# ML estimates for known or invented materials

Crystal & Space group & Method & Estimated band gap [eV] \\
\hline
La3GaO2 & C2/m & ML-DFT-HSE06 & 0.00 \\
Ba28As2H40O5 & P-1 & ML-DFT-HSE06 & 2.35 \\
MnAlCr3PbO8 & I4/mmm & ML-G0W0 with spin-orbit coupling & 2.64 \\
GaAlGeO4 & Pna21 & ML-DFT-HSE06 & 4.02 \\